Surrogate-model predictions

{"compound": "Nb(100) (Im-3m) grown on ZnSiN2(100) (Pna21)", "method": "ML-r2SCAN+rVV10", "remark": "this method failed a lab check: work of separation", "work of separation [J/m²]": 2.9}
{"compound": "Fm-3m Pd(111) on Pmmn Cu3Al(100)", "method": "ML-r2SCAN+rVV10", "work of separation [J/m²]": 4}